Rough figures, taken from calculations and perturbed at random

With approximate HSE, we obtain for a pair made of a sodium substitutional on zinc and a sodium substitutional on zinc in zinc oxide (ZnO) (remark: a level of Na_Zn may be missing) a pairing energy (Na_Zn (q = -1) + Na_Zn (q = -1) + h⁺ ⇌ (Na_Zn–Na_Zn) (q = -1), > 0 is attractive) of 0.28 eV.
With approximate HSE, we obtain for a pair made of a zirconium substitutional on scandium and a vacant scandium site in cubic scandium oxide in No. 206 a pairing energy (Fermi level at the conduction band minimum, > 0 is attractive) of -0.26 eV.
With approximate HSE, we obtain for a pair made of a zinc substitutional on tin and a zinc substitutional on tin in rutile tin dioxide in No. 136 (remark: Zn_Sn–Zn_Sn(-4) may not be converged) a transition level (4−/3−) above E_v of 2.9 eV.
With approximate HSE, we obtain for Ge on Al's site next to Hf on Al's site in α-Al2O3 in R-3c an acceptor level (−/0) above E_v of 6.86 eV.